Properties predicted by machine learning for known or invented materials:

Calculations on HgSn5Cu2O6 (space group Cm) with ML-r2SCAN+rVV10 yield an estimated band gap of 0.0 eV.
With ML-r2SCAN+rVV10, we obtain for bilayer KC2H3O3 (remark: this method failed a lab check) a work of separation of 0.22 J/m².
Calculations on amorphous Ga0.8Hf0.2O1.6/InAs with ML-r2SCAN with hybrid band edges (remark: a learned potential made the glass; this method failed a lab check) yield an electron barrier of 1.8 eV.
Calculations on amorphous Dy0.6Al0.4O1.5/Si with ML-r2SCAN with hybrid band edges (remark: a learned potential made the glass; this method failed a lab check; 4f levels left out) yield an electron barrier of 1.7 eV.
Calculations on Ca6HfSe8 (space group Pc) with ML-r2SCAN+rVV10 yield a hole mass of 1.0 m_e.
With ML-r2SCAN+rVV10, we obtain for P63/mmc WSe2(0001) on P63/mmc MoTe2(0001) (remark: this method failed a lab check) a work of separation of 0.3 J/m².
With ML-r2SCAN, we obtain for amorphous In46Te38Al16 oxide (remark: a learned potential made the glass) a static dielectric constant of 15.
Calculations on P63/mmc Pm(0001) on C2/c PrNbO4(010), fit 3 with ML-r2SCAN+rVV10 with HSE06 band edges (remark: this method failed a lab check; 4f levels left out) yield an electron barrier of 0.6 eV.
With ML-r2SCAN, we obtain for TaCo2Si (space group Fm-3m) a bulk modulus of 247 GPa.
Calculations on amorphous B0.86Nb0.14O1.64 with ML-r2SCAN+rVV10 (remark: a learned potential made the glass) yield a Young's modulus of 37 GPa.
Calculations on magnesium at an interstitial site (Mg_i) in InBiSr2S5 (space group P2/c) (under the most favorable growth conditions for the defect) with ML-r2SCAN+rVV10 with HSE06 band edges (remark: further charges may be stable) yield a formation energy with Fermi level in mid gap of 1.5 eV.
Calculations on the (001) surface of Ba2In2O5 (space group Pbca) with ML-r2SCAN yield an ionization potential of 4.9 eV.
With ML-r2SCAN on a learned potential's paths, we obtain for Ti migration by the vacancy mechanism in Ti2Pd3Ag (space group P4/mmm) (path: the easiest) a migration barrier of 1.1 eV.
With ML-r2SCAN, we obtain for AlZnCuSr (space group R3m) a shear modulus of 29 GPa.
Calculations on interstitial H in ZnAl2S4 (space group Fd-3m) with an ML model of the study of a defect (r2SCAN, against HSE06's band edges) (remark: further charges may be stable) yield a defect's formation energy in mid-gap, under the growth that favours it of 1.9 eV.
Calculations on PtIr2Cr6N3 (space group I4mm) with ML-PBEsol yield a resistivity at 300 K of 48 μΩ cm.